Surrogate-model predictions

At the ML-estimated r²SCAN+rVV10 level, a film of fcc platinum(111) on cubic rubidium hexachlorostannate (110) (remark: this method failed a lab check: work of separation) shows a work of separation of 0.49 J/m².
At the ML-estimated r²SCAN+rVV10 level, a film of antiperovskite Na3OCl(100) on rock-salt sodium iodide (100) shows a work of separation of 0.9 J/m².